{"compound": "Li(110) [Im-3m]/BaSi₂O₅(100) [Pnma] Schottky contact", "method": "ML-r2SCAN+rVV10 with HSE06 band edges", "remark": "this method failed a lab check", "Schottky barrier height for electrons [eV]": 0.7}
{"compound": "Lu(0001) [P6₃/mmc]/In₄Sn₃O₁₂(001) [P-1] Schottky contact", "method": "ML-r2SCAN+rVV10 with HSE06 band edges", "remark": "this method failed a lab check", "Schottky barrier height for electrons [eV]": -0.7}
{"compound": "Fm-3m CoSi2(110) on F-43m InP(100)", "method": "ML-r2SCAN+rVV10 with HSE06 band edges", "remark": "this method failed a lab check", "Schottky barrier height for electrons [eV]": 0.6}
{"compound": "NbAu₂(10-10) [P6/mmm]/AlInP₂(100) [P-4m2] [zincblende (110)] Schottky contact", "method": "ML-r2SCAN+rVV10 with HSE06 band edges", "remark": "this method failed a lab check", "Schottky barrier height for electrons [eV]": 1.1}